formula & space group & method & result \\
\hline
Hg15Ag16WO16Se16 & P1 & ML-HSE & predicted band gap 0.07 eV \\
(0001) TaZrB$_{4}$ surface & P6/mmm, #191 & ML-r²SCAN & adsorption energy of H by r2SCAN -1.38 eV \\